Estimates, from a fitted model

# ML-estimated Debye temperature [K]; ML-estimated formation enthalpy [eV/atom]; ML-estimated bulk modulus B [GPa]; ML-estimated thermal conductivity k [W m⁻¹ K⁻¹]
HoAs$_{12}$Os$_{4}$: 346, -0.39, 151, 3.2
DyV3: 235, 0.03, 97, 6.4
IrS4Sr2 [Pbca]: 254, -1.47, 66, 1.5
K6OF4: 309, -2.50, 30.0, 1.7
Ca$_{3.4}$Tb$_{0.6}$Bi$_{3}$: 187, -1.00, 41.2, 1.0
Sc$_{0.91}$Ca$_{4.09}$Ge$_{4}$: 336, -0.73, 55, 2.3
Gd$_{3}$AlC [Pm$\bar{3}$m]: 284, -0.47, 72, 3.1
PrSbSe: 241, -1.57, 68, 9